Estimated by a model fitted to DFT

{"formula": "SiGe, ordered as zinc blende (the real alloy is random)", "case": "B_Si-P_Ge complex", "xc": "ML-estimated HSE06", "energy lowering upon pairing, B_Si(-1) + P_Ge(+1) → B_Si–P_Ge(0) [eV]": 0.3}
{"formula": "wurtzite GaN", "case": "nearest-neighbour configuration of the V_Ga defect and In occupying one Ga site", "xc": "estimated HSE06", "remark": "shallow levels aren't counted", "0/-1 thermodynamic level (from VBM) [eV]": 1.39}
{"formula": "m-HfO2", "case": "interstitial Cu next to interstitial Fe", "xc": "estimated HSE06", "Fermi-level-dependent binding energy at the host's own trapped hole's level [eV]": -2.09}
{"formula": "bixbyite In2O3", "sg": "Ia-3", "case": "nearest-neighbour configuration of Sc occupying one In site and a single As atom replacing In", "xc": "surrogate HSE06", "remark": "shallow levels aren't counted", "(+2/0) level measured from the valence band maximum [eV]": 2.31}